La2LiGaSe5 (Cm); ML-r2SCAN+rVV10; mh* 0.77 mₑ
ordered Rb1.5K0.5ZnBi (Pm, #6); ML-DFT-r2SCAN; mh* 1.63 mₑ
As7In4Rb9 (Cmce, #64); ML-r2SCAN+rVV10; mh* 2.67 mₑ
AgCu3Li2P2S8 (P21, #4); ML-r2SCAN+rVV10; mh* 1.71 mₑ
ClErO3S (Pnma, #62); ML-DFT-r2SCAN; mh* 4.9 mₑ
BiLi4Rb2Sb (Pbcm, #57); ML-r2SCAN+rVV10; mh* 0.54 mₑ
C8H18BrNO2SZn (P-1, #2); ML-r2SCAN, averaged at 300 K, over all directions; ⟨mh*⟩ 10.2 mₑ
CsCuKO4P (P21/c, #14); ML-r2SCAN+U; mh* 9.6 mₑ
ordered Rb0.25Li0.75CuF2 (P-1, #2); ML-DFT-r2SCAN; mh* 16.4 mₑ
CeHf2N4 (Cmcm, #63); ML-DFT-r2SCAN; mh* 1.08 mₑ
AsDySb2Se6 (P21/m, #11); ML-DFT-r2SCAN; mh* 0.72 mₑ
ClF6Ga (P21, #4); ML-r2SCAN+U+rVV10; mh* 14.9 mₑ
BrCl6K2U (P1, #1); ML-r2SCAN+U; mh* 18.1 mₑ
AgCeCl6Na (P-31c, #163); ML-r2SCAN+rVV10; mh* 9.0 mₑ
K3Al2P3 (P21/m); ML-r2SCAN+rVV10; mh* 1.43 mₑ
Ni9O14 (C2/m); ML-DFT-r2SCAN; mh* 3.6 mₑ
YMn6V2O13 (Pbam); ML-r2SCAN+U; mh* 5.5 mₑ
C12H11N5O (P21); ML-r2SCAN+rVV10; mh* 8.3 mₑ
HfTiNi2Ge2 (Pm); ML-DFT-r2SCAN; mh* 1.00 mₑ
Au2Br7ClSr (Aem2, #39); ML-r2SCAN+rVV10; mh* 2.27 mₑ
F8HfSn (Cmmm, #65); ML-DFT-r2SCAN; mh* 5.5 mₑ
Ge6H5N2NaO6 (C2, #5); ML-r2SCAN+rVV10; mh* 3.3 mₑ
Bi3S6Sb (Pc, #7); ML-r2SCAN+rVV10; mh* 1.42 mₑ
Ba4CaO15Sb2Ta2 (P21212, #18); ML-DFT-r2SCAN; mh* 4.7 mₑ
Ca2TiSnO6 (P21/c); ML-DFT-r2SCAN; mh* 3.8 mₑ
Y2MnV2Si3O12 (I41/acd); ML-r2SCAN+U; mh* 15.9 mₑ
MgAl2N2 (R-3m); ML-HSE06 with spin-orbit coupling where it matters, averaged at 300 K, over all directions; average hole effective mass (HSE06) 0.52 mₑ
PbGaSbO4 (P42/m); ML-DFT-r2SCAN; mh* 1.59 mₑ
Br2Mg (P42/mnm, #136); ML-r2SCAN+rVV10, averaged at 300 K; ⟨mh*⟩ 1.42 mₑ
AlCaMg30O41Rb2V4 (P4/mmm, #123); ML-r2SCAN+U; mh* 18.3 mₑ
C14H14CdN2O5P2 (C2/c, #15); ML-r2SCAN+rVV10; mh* 7.5 mₑ
Bi2O5Ru (P21/c, #14); ML-DFT-r2SCAN; mh* 3.4 mₑ